Surrogate-model predictions

Q: What does ML-HSE06 give for Si substituting for Hf beside C in place of one Hf atom in HfO2 [Pca21]?
A: The binding energy for C_Hf(+1) + Si_Hf(0) → C_Hf–Si_Hf(+1) is 1.33 eV.

Task: estimate the estimated HSE06 result for I substituting for O adjacent to a single Ge atom replacing In in bixbyite In2O3 [Ia-3].
Answer: binding energy (Fermi level at the host's own trapped hole's level) -0.67 eV

Q: What does surrogate HSE06 give for the 1NN complex of the P-on-C substitution with interstitial Cl in 4H-SiC (remark: shallow levels aren't counted)?
A: The depth of the +2/0 level below the CBM is 1.28 eV.

Task: estimate the ML-estimated HSE06 result for the first-neighbour pair formed by substitutional Ge on the Zr site and substitutional Cu on the Zr site in monoclinic ZrO2.
Answer: binding energy for all-neutral constituents 0.64 eV

Task: estimate the ML-estimated r2SCAN result for interstitial Ta atoms [+1] in ZnTe (zinc-blende).
Answer: activation energy for migration 1.26 eV

Task: estimate the surrogate HSE06 result for the first-neighbour pair formed by an extra H atom between lattice sites and one La atom in place of a host In atom in zinc-blende InP.
Answer: equilibrium binding energy at mid-gap 0.27 eV

Task: estimate the ML-predicted HSE06 result for Hf on Ga's site next to W on Ga's site in wurtzite GaN (remark: shallow levels aren't counted).
Answer: transition level above valence band (+4/+3) 0.71 eV

Task: estimate the surrogate HSE06 result for a complex of an extra, interstitial Na atom and interstitial Ni in diamond cubic Si [Fd-3m].
Answer: binding energy with pair and constituents neutral 0.06 eV

Q: What does ML-predicted HSE06 give for an extra Fe atom between lattice sites immediately neighbouring a single C atom replacing O in α-Al2O3 (remark: shallow levels aren't counted)?
A: The transition level above valence band (+4/+2) is 1.92 eV.

Q: What does ML-predicted HSE06 give for the nearest-neighbour configuration of a single N atom replacing O and an extra C atom between lattice sites in α-quartz SiO2?
A: The binding energy at E_F = mid-gap is 3.52 eV.

Q: What does ML-predicted HSE06 give for the nearest-neighbour pair of an extra O atom between lattice sites and Y at a site normally held by Ga in beta-Ga2O3 (remark: shallow levels aren't counted)?
A: The ε(0/-2) above the valence band maximum is 2.98 eV.

Task: estimate the estimated HSE06 result for a complex of As on the B site and an extra, interstitial F atom in c-BAs (remark: shallow levels aren't counted).
Answer: ε(+1/0) − E_V 1.36 eV

Task: estimate the estimated HSE06 result for a Cd atom occupying a Zr site next to Na in place of one Hf atom in HfZrO4 [Pc] (an ordered alloy) (remark: shallow levels aren't counted).
Answer: E_C − ε(-1/-2) 4.25 eV

Task: estimate the ML-HSE06 result for a nearest-neighbor pair of La substituting for In and Al substituting for Zn in InGaZnO4 [P2/m] (an ordered alloy).
Answer: binding energy for all-neutral constituents 0.06 eV

Task: estimate the ML-HSE06 result for the F_As-Ga_As pair in zinc-blende GaAs (remark: shallow levels aren't counted).
Answer: 0/-2 charge-state transition energy above the VBM 1.16 eV

Task: estimate the estimated HSE06 result for interstitial Cu next to interstitial Zn in wurtzite ZnO.
Answer: binding energy for E_F pinned at mid-gap -0.75 eV

Task: estimate the ML-estimated HSE06 result for the Cl_O-Ge_La pair in hexagonal La2O3.
Answer: complex binding energy for total charge +4 0.65 eV

Q: What does ML-HSE06 give for La substituting for W paired with a P_Se substitution in bulk 2H-WSe2?
A: The binding energy (positive if they attract) (between neutral defects) is 0.88 eV.

Task: estimate the ML-estimated r2SCAN result for the +2 state of interstitial W in TiO2 (anatase).
Answer: long-range migration barrier 1.72 eV

Q: What does surrogate HSE06 give for a single Ba atom replacing Ga and substitutional B on the In site side by side in CuAu-I ordered InGaAs2 (an ordered alloy)?
A: The binding energy (positive if they attract) (B_In(0) + Ba_Ga(-1) → B_In–Ba_Ga(-1)) is 0.55 eV.

Q: What does estimated HSE06 give for Y-site Li with an adjacent Y vacancy in the -5 charge state in YOF (rhombohedral)?
A: The migration enthalpy is 2.42 eV.

Task: estimate the estimated HSE06 result for an interstitial Ni atom next to an interstitial N atom in wurtzite AlN (remark: shallow levels aren't counted).
Answer: 0/-1 ionization level above the VBM 3.13 eV